Properties of DyScP [P4/nmm]
ML-estimated lattice constant c: 0.902 nm

Chapter 3 focuses on CuAlSN, with an ML-estimated ionization energy of 5.03 eV.

So the ML-estimated melting temperature of CuH6C2 is 180 K.

Pd3Te8 (R-3) — ML-estimated melting point T_m: 942 kelvin